Crystal & Symmetry & Case & Method & Remark & Result \\
\hline
CaW3Al2 (0001) & P6/mmm & - & ML-DFT (r2SCAN) & - & work function Φ 3.14 eV \\
La4Cu3Zn & Pmm2 & - & ML-DFT (r2SCAN) & - & free-carrier plasma frequency 3.08 eV \\
Ca5CePd6 & Amm2 & - & ML-r2SCAN+rVV10 & - & compression modulus 59 GPa \\
U5FeCr6N12 & Cm & - & ML-hybrid DFT (HSE06) & - & predicted bandgap energy 0.08 eV \\
NiCo2FeSe6 (10-11) & R3 & - & ML-r2SCAN+rVV10 & - & work function Φ 5.34 eV \\
interface of AlP with In0.125Ga0.875P0.8125Sb0.1875, coherently strained to (001)-oriented Al0.4375Ga0.5625P & - & - & ML-HSE06+SOC & this method failed a lab check & CBO (In0.125Ga0.875P0.8125Sb0.1875 relative to AlP) 0.43 eV \\
Th3Sc3Zr4Ir7P3Pb7Sn3 & R3m & neutral vacant tin site (Vac(Sn)), Sn-rich chemical potentials & ML-r2SCAN+rVV10 & - & formation enthalpy 3.73 eV \\
Sc5PtZn4 & P4/mmm & - & ML-DFT (r2SCAN) & - & compression modulus 93 GPa \\
CrTeCl (130) & I4_1/a & - & ML-r2SCAN+rVV10 & - & surface energy σ 0.45 J m-2 \\
BaMoO4 & I4_1/a & vanadium atom occupying a molybdenum lattice site & ML-r2SCAN with HSE06 band edges & further charges may be stable & acceptor level (-/0) above Ev 1.91 eV \\
AuNb2Se4 & P3m1 & - & ML-r2SCAN+rVV10 & - & predicted bandgap energy 0.00 eV \\
FrK2Sb (331) & Fm-3m & - & ML-DFT (r2SCAN) & - & IP 2.03 eV \\